Estimated by a model fitted to DFT

Crystal, Symmetry, System, Functional, Binding energy of the neutral pair [eV]
β-Si3N4, P63/m, Si at an interstitial site immediately neighbouring one La atom in place of a host Si atom, surrogate HSE06, 3.65